{"formula": "SrTiN2(001)/AlAs(110)", "xc": "ML-r²SCAN+rVV10", "interfacial dipole shift [eV]": -1.91}
{"formula": "Nb3Ge(100)/ScAlO3(110)", "xc": "ML-r²SCAN+rVV10", "interfacial dipole shift [eV]": 0.35}
{"formula": "NbBO4(110)/KSmS2(10-14), coincidence cell 2", "xc": "ML-r²SCAN+rVV10", "interfacial dipole shift [eV]": 1.07}
{"formula": "F-43m ZnTe(100) on P-3m1 Nd2O2Se(01-11)", "xc": "ML-r²SCAN+rVV10", "interfacial dipole shift [eV]": 0.95}